Machine-learning estimates, not calculations

## β-Ga2O3, Fe substituting for Ga paired with Si substituting for Ga
surrogate HSE06 results
complex binding energy for total charge 0: 0.47 eV

## silicon, H_i-Mn_i pair
estimated HSE06 results
binding energy (positive if they attract) (between neutral defects): 2.22 eV

## monoclinic HfO2, vacancy left by a missing Hf atom paired with P on the O sublattice at nearest-neighbour distance
surrogate HSE06 results
binding energy (positive if they attract) (P_O(+1) + v_Hf(-4) → P_O–v_Hf(-3)): 3.11 eV

## 2H-MoS2 (P63/mmc), 1NN complex of Lu substituting for Mo with Co at an interstitial site
ML-HSE06 results
defect-pair binding energy for Lu_Mo(-1) + Co_i(+1) → Lu_Mo–Co_i(0): 0.55 eV

## wurtzite AlN (P63mc), complex of a single In atom replacing Al and Fe occupying one Al site at nearest-neighbour separation
ML-predicted HSE06 results
complex binding energy for total charge +1: 0.04 eV